The numbers that follow are not calculations or measurements: all are machine-learned estimates of what the specified method would give. Some random noise has been added.

We report the ML-predicted HSE E_b (neutral pair from neutral constituents, positive = bound) for Mg_C-Sn_C in diamond (carbon) as about 4.9 eV.
In this work, the segregation energy (energy change on moving the dopant from inside the semiconductor to its most stable interface site) for B at a site normally held by Si sitting between the Re film and the SiGe(001) surface (remark: an idealized interface) at the ML-predicted r²SCAN level is about -1.24 eV.
For an overlayer of Hf(0001) on LiCl(001) with 0.80 ML of B at the buried interface (remark: not checked against measurements), the relaxed work of separation expected from ML-predicted r²SCAN is 0.51 J m⁻².
Using ML-predicted HSE, we find that the binding energy of the complex for neutral pair from neutral constituents (isolated defects minus complex) for interstitial O neighboring interstitial Mn in GaN is 3.0 eV.
In this work, the interface segregation energy for Hf at an interstitial site at the junction of Rh2Sb and Si(001) (remark: an idealized interface) at the ML-predicted r²SCAN level is -2.3 eV.
For Fe at an interstitial site at an interface site in the RhO2/Ge(111) stack (remark: an idealized interface), the segregation energy (final minus initial energy as the dopant leaves the semiconductor interior for the best interface site) at the ML-predicted r²SCAN level of theory is about -1.7 eV.
For the E_bind (neutral defects, isolated defects minus complex) of a defect pair of a substitutional Ti impurity and a substitutional Mo impurity in diamond cubic silicon (Fd-3m), ML-predicted HSE yields 1.7 eV.
Modelling an overlayer of Ni(001) on corundum-type Al2O3(11-20) with F at a coverage of 0.58 ML at the buried interface (remark: this method failed a lab check: a work of adhesion's change between two substrates) with ML-predicted r²SCAN+rVV10, one finds that the work of separation after relaxation is about 2.3 J m⁻².
The binding energy of the complex (positive = bound) for neutral defects obtained with ML-predicted HSE for the Cu_Al–Ta_i pair in θ-Al2O3 (C2/m) is 7.17 eV.
Applied to Bi on Si's site next to interstitial B in zinc-blende SiGe (F-43m, an ordered alloy), ML-predicted HSE gives the binding energy Eb for neutral defects (energy released on pairing) as 0.32 eV.
Checked the ML-predicted r²SCAN relaxed work of separation for the Ba(110)/Ta2Si(112) boundary decorated with an amount of P equivalent to 0.81 ML (remark: not checked against measurements) and got 1.74 J m⁻².
The segregation energy per dopant atom that ML-predicted r²SCAN assigns to Te occupying one Ge site at the interface of Cd on Ge(001) (remark: an idealized interface) is -2.0 eV.
